# Output of a DFT surrogate for possibly hypothetical materials (not first-principles results)

Formula, Symmetry, Case, Method, Remark, Ionization energy [eV]
Sr5Sb3F, I4/mcm, "(112) surface, from the bulk band edges", ML-r2SCAN+rVV10, -, 2.42
NpAg2K2Te4(31-2) surface, No. 12, from the bulk band edges, ML-HSE, -, 4.63
SnZn3Cs2P4(001) surface, No. 21, from the bulk band edges, ML-r2SCAN+rVV10, -, 1.72
Al2Sr2O5(110) surface, No. 46, from the bulk band edges, ML-r2SCAN+U, -, 3.64
HfLaSbO5(112) surface, No. 10, from the bulk band edges, ML-r2SCAN+U, -, 5.75
Ge7RuF32(100) surface, No. 217, from the bulk band edges, ML-HSE, -, 10.52
YGd3O6(10-11) surface, No. 148, from the bulk band edges, ML-r²SCAN, -, 5.14
Na2KP(211) surface, No. 225, from the bulk band edges, ML-r²SCAN, -, 2.40
YScTe2Se2, P-1, "(100) surface, from the bulk band edges", ML-r²SCAN, -, 5.35
SbTbO3(112) surface, No. 2, from the bulk band edges, ML-r2SCAN+U, 4f levels left out, 5.64
Ag3Ni10Cu5F36(010) surface, No. 42, from the bulk band edges, ML-HSE, -, 8.36
LaPb6O7Br(010) surface, No. 63, from the bulk band edges, ML-HSE, -, 5.88